Estimates, from a fitted model

The ML-estimated total thermal conductivity of Zn0.8064Cd0.0336Be0.04Mg0.12Se is on the order of 5.7 W/(m K).
The ML-estimated lattice part of the thermal conductivity of CrGeSe3 is on the order of 1.1 W/(m K).
The ML-estimated compression modulus of Ba0.42Ni4Sn6.42Sb5.58 is on the order of 85 GPa.
The ML-estimated modulus of rigidity of NiIn3 is on the order of 32.6 GPa.
The ML-estimated bandgap of Mg0.98Zn1.02GeO4 is on the order of 4.6 eV.
The ML-estimated C11 of Y4Ge3 is on the order of 151 GPa.
The ML-estimated α_L of Al6Sn5 is on the order of 10.2 10⁻⁶/K.
The ML-estimated heat of formation of Hf3Tl4Se14 is on the order of -0.69 eV per atom.
The ML-estimated total thermal conductivity of Nb1.0058O0.0642S2 [R3m] is on the order of 659 W/(m K).
The ML-estimated total thermal conductivity of ZnHg2S3 is on the order of 0.75 W/(m K).
The ML-estimated heat of formation of Ti2CrCo (space group Pm-3m) is on the order of -0.33 eV per atom.
The ML-estimated Debye temperature Θ_D of CaNiSn is on the order of 208 K.
The ML-estimated dielectric constant of GdSbO4 is on the order of 20.8.
The ML-estimated bandgap of R-3m MgAl2Se2O2 is on the order of 2.1 eV.
The ML-estimated bandgap of Cu0.68Ga0.128Sb0.512Ge0.35S2 is on the order of 1.7 eV.
The ML-estimated Young's modulus of Nb0.85Co2.15 is on the order of 294 GPa.